Estimates for ideal, clean interfaces

We ran ML-estimated r2SCAN+rVV10 on P63mc MoN(11-20) on Pm-3m PrB6(111) and found that its W_sep is 2.8 J m⁻². When Immm CsS(010) on P212121 Ag2SiO3(010) is calculated with ML-estimated r2SCAN+rVV10, the W_sep is 1 J m⁻². When LaTe (100) (Fm-3m)/Ru (0001) (P63/mmc) is calculated with ML-estimated r2SCAN+rVV10, the W_sep is 2.3 J m⁻². When Sc5Ge3 (10-10) (P63/mcm)/Li (110) (Im-3m) is calculated with ML-estimated r2SCAN+rVV10, the W_sep is 1.6 J m⁻². When TiSi (210) (Pnma)/K2PdCl4 (001) (P4/mmm) is calculated with ML-estimated r2SCAN+rVV10 (remark: this method failed a lab check: work of separation), the W_sep is 1 J m⁻². We ran ML-estimated r2SCAN+rVV10 on Mo (110) (Im-3m)/Cs2PtC2 (10-10) (P-3m1) (remark: this method failed a lab check: work of separation) and found that its W_sep is 0.6 J m⁻². When V6C5 (0001) (P3112)/CuTe (001) (Pmmn) is calculated with ML-estimated r2SCAN+rVV10, the W_sep is 0.8 J m⁻². When Pm-3m Sc3InN(100) on P-3m1 SrMg2N2(0001) is calculated with ML-estimated r2SCAN+rVV10 (remark: this method failed a lab check: work of separation), the W_sep is 1.6 J m⁻². We ran ML-estimated r2SCAN+rVV10 on Zr5Te6 (10-10) (P-3m1)/Ge2As2Te5 (0001) (P-3m1) (remark: this method failed a lab check: work of separation) and found that its W_sep is 0.4 J m⁻². We ran ML-estimated r2SCAN+rVV10 on Pm-3m YAg(100) on I4/mcm Cr5B3(101) and found that its W_sep is 3.9 J m⁻². When YMg (110) (Pm-3m)/Al2O3 (11-23) (R-3c) is calculated with ML-estimated r2SCAN+rVV10 (remark: this method failed a lab check: work of separation), the W_sep is 1.9 J m⁻². When Ta2C (01-11) (P-3m1)/V2O5 (001) (P21/m) is calculated with ML-estimated r2SCAN+rVV10 (remark: this method failed a lab check: work of separation), the W_sep is 2.9 J m⁻². We ran ML-estimated r2SCAN+rVV10 on Zr5Te4 (100) (I4/m)/LaGaO3 (100) (Pnma) (remark: this method failed a lab check: work of separation) and found that its W_sep is 1 J m⁻². We ran ML-estimated r2SCAN+rVV10 on Ti6Ge5 (010) (Ibam)/Ni3Sn4 (100) (C2/m) and found that its W_sep is 2.6 J m⁻². We ran ML-estimated r2SCAN+rVV10 on TiIr3 (100) (Pm-3m)/TiGa3 (112) (I4/mmm) and found that its W_sep is 4.6 J m⁻². When MoP (0001) (P-6m2)/La4Ti3O12 (0001) (R-3) is calculated with ML-estimated r2SCAN+rVV10 (remark: this method failed a lab check: work of separation), the W_sep is 1.9 J m⁻². We ran ML-estimated r2SCAN+rVV10 on Tm (0001) (P63/mmc)/SnTe (110) (Fm-3m) (remark: this method failed a lab check: work of separation) and found that its W_sep is 2.2 J m⁻². When LaSb (100) (Fm-3m)/RuO2 (101) (P42/mnm) is calculated with ML-estimated r2SCAN+rVV10, the W_sep is 1.6 J m⁻². When TaAs (001) (I41md)/BeTe (100) (F-43m) is calculated with ML-estimated r2SCAN+rVV10 (remark: this method failed a lab check: work of separation), the W_sep is 0.8 J m⁻². We ran ML-estimated r2SCAN+rVV10 on BiInO3 (010) (Pna21)/Zn2SnO4 (100) (Imma) [spinel (110)] and found that its W_sep is 1.9 J m⁻². We ran ML-estimated r2SCAN+rVV10 on MgSc2S4 (110) (Fd-3m)/GaP (110) (F-43m) and found that its W_sep is 0.7 J m⁻². We ran ML-estimated r2SCAN+rVV10 on MoTe2 (001) (P21/m)/ThSiO4 (110) (I41/amd) (remark: this method failed a lab check: work of separation) and found that its W_sep is 0.3 J m⁻². We ran ML-estimated r2SCAN+rVV10 on Zr2InN (0001) (P63/mmc)/K3AuO (110) (Pm-3m) (remark: this method failed a lab check: work of separation) and found that its W_sep is 0.5 J m⁻². We ran ML-estimated r2SCAN+rVV10 on Ni3Sn4 (001) (C2/m)/ZrO2 (111) (P21/c) (remark: this method failed a lab check: work of separation) and found that its W_sep is 0.8 J m⁻².